| crystal | functional | remark | modulus of elasticity [GPa] |
|---|---|---|---|
| melt-quenched amorphous Hf₅₁Co₃₉Al₁₀ | ML-r²SCAN | a learned potential made the glass; the modulus is about 15% above a fully relaxed glass's | 109 |
| amorphous Zn63N24H13 at 2.048 g/cm³ | ML-r2SCAN+rVV10 | a learned potential made the glass | 85 |
| glassy HfO₂-SiO₂-B₂O₃ (molar ratio 50.3:35.4:14.3) | ML-r2SCAN+rVV10 | a learned potential made the glass | 84 |
| glassy ZnO-SnO₂-WO₃-In₂O₃ (molar ratio 64.3:27.6:6.1:2) | ML-r2SCAN+rVV10 | a learned potential made the glass | 103 |
| glassy SiO₂-BaO (molar ratio 79:21) | ML-r2SCAN+rVV10 | a learned potential made the glass | 56 |
| glassy SiO₂-Al₂O₃-Ga₂O₃-La₂O₃ (molar ratio 67.5:13.9:9.3:9.3) | ML-r2SCAN+rVV10 | a learned potential made the glass | 78 |
| glassy Ge₅₂Bi₂₂Se₂₁Sb₅ | ML-r2SCAN+rVV10 | a learned potential made the glass | 42.1 |
| glassy ZnO-SnO₂-MgO (molar ratio 61:26:13) | ML-r2SCAN+rVV10 | a learned potential made the glass | 110 |